{"formula": "BaFe5VO11", "sg": "No. 62", "xc": "ML-r²SCAN+U", "energy by which FM order is favored over the best competing order [meV per magnetic atom]": -211}
{"formula": "Zn5V2O10", "sg": "P21/c", "xc": "ML-r²SCANh", "energy by which FM order is favored over the best competing order [meV per magnetic atom]": -2}
{"formula": "Sr3RuO5", "sg": "P63/m", "xc": "ML-r²SCAN+rVV10", "energy by which FM order is favored over the best competing order [meV per magnetic atom]": -4}
{"formula": "Ba3OsO5", "sg": "No. 123", "xc": "ML-r²SCAN", "energy by which FM order is favored over the best competing order [meV per magnetic atom]": -9}